Machine-learning estimates, not calculations

When a nearest-neighbor pair of Li substituting for Hf and F substituting for O in m-HfO2 is calculated with surrogate HSE06, the binding energy with pair and constituents neutral is 5.34 eV.